{"formula": "a-Si7Se93", "xc": "ML-r2SCAN+rVV10", "remark": "a learned potential made the glass", "Young modulus [GPa]": 11.4}
{"formula": "monoclinic H18C22NO6F7", "sg": "P21/c", "xc": "ML-r2SCAN+rVV10", "predicted E_gap [eV]": 2.89}
{"formula": "trigonal SrScRhS4", "sg": "P31m", "xc": "ML-r²SCAN", "bulk elastic modulus [GPa]": 67}
{"formula": "Ti2N on F-terminated diamond(111)", "xc": "ML-r²SCAN", "interface energy [J/m^2]": -3.94}